Estimates for ideal, clean interfaces

| crystal | theory | remark | work of separation [J m⁻²] |
|---|---|---|---|
| body-centered cubic Nb (110)/rhombohedral perovskite LaCuO3 (11-20) interface | ML-estimated r2SCAN+rVV10 | - | 5.77 |
| hexagonal MoN (10-11)/GdFeO3-type SrRuO3 (100) interface | ML-estimated r2SCAN+rVV10 | - | 3.04 |
| R-3m MoB2(10-11) on I4/mmm TiH2(112) | ML-estimated r2SCAN+rVV10 | - | 3.42 |
| Y-terminated YB2 (11−21)/Sb (0001) interface | ML-estimated r2SCAN+rVV10 | this method has passed no lab check, and failed one on pairs that react | 1.37 |
| Ti(0001) on Al2O3(100) (β-gallia structure) | ML-estimated r2SCAN+rVV10 | this method failed a lab check: a work of adhesion's change between two substrates | 1.28 |
| body-centered tetragonal Pa (101)/hexagonal Pt2B (10-10) interface | ML-estimated r2SCAN+rVV10 | - | 4.83 |
| fcc Cu (100)/cubic AcH2 (110) interface | ML-estimated r2SCAN+rVV10 | - | 1.56 |
| B3 AlSb (110)/rhombohedral Sb2Te3 (0001) interface | ML-estimated r2SCAN+rVV10 | - | 0.19 |
| C11b TaNi2 (001)/cubic In2O3 (100) interface | ML-estimated r2SCAN+rVV10 | this method failed a lab check: work of separation | 2.73 |
| cubic MgAl2O4 (111)/orthorhombic TlF3 (010) interface | ML-estimated r2SCAN+rVV10 | - | 2 |
| face-centered cubic Al (100)/monoclinic Nb2Se (001) interface | ML-estimated r2SCAN+rVV10 | - | 1.32 |
| orthorhombic HfSi (210)/inverse perovskite K3AuO (100) interface | ML-estimated r2SCAN+rVV10 | this method failed a lab check: work of separation | 0.83 |